Estimated by a model fitted to DFT

Within estimated r²SCAN+rVV10, a L12 ThRh3(110)/cubic Co2MnGa(110) stack is found to have a work of separation of 4.5 J/m2.

Within estimated r²SCAN+rVV10, a cubic HfB12(111)/rhombohedral TlSbTe2(01-12) stack (remark: this method failed a lab check: work of separation) is found to have a work of separation of 1.03 J/m2.

F-43m AlSb(100) on I4/mcm SrS2(001) was studied in estimated r²SCAN+rVV10, where its work of separation equals 1.99 J/m2.

Im-3m Fe(110) on Pbam Ru5Si3(100) was studied in estimated r²SCAN+rVV10, where its work of separation equals 4.55 J/m2.

Within estimated r²SCAN+rVV10, a face-centered cubic Pd(100)/hexagonal YSi2(10-10) stack is found to have a work of separation of 5.14 J/m2.

Zn(0001) in contact with Mo-ended CuAl2-structured Mo2B(001) was studied in estimated r²SCAN+rVV10 (remark: this method has passed no lab check, and failed one on pairs that react), where its work of separation equals 3.3 J/m2.

F-43m InP(100) on P4/nmm ThOS(001) was studied in estimated r²SCAN+rVV10, where its work of separation equals 0.79 J/m2.

Within estimated r²SCAN+rVV10, a rhombohedral LiPb(10-11)/orthorhombic PtGe(001) stack is found to have a work of separation of 1.78 J/m2.